Learned estimates of DFT results for real and hypothetical materials (not calculations).

single-layer Bi2Se3/VS2 interface
functional: ML-r2SCAN+rVV10 with HSE06 band edges
remark: this method failed a lab check
electron Schottky barrier: 0.1 eV

single-layer SnSe2/Pd(111) interface
functional: ML-r2SCAN+rVV10 with HSE06 band edges
remark: this method failed a lab check
electron Schottky barrier: 0.2 eV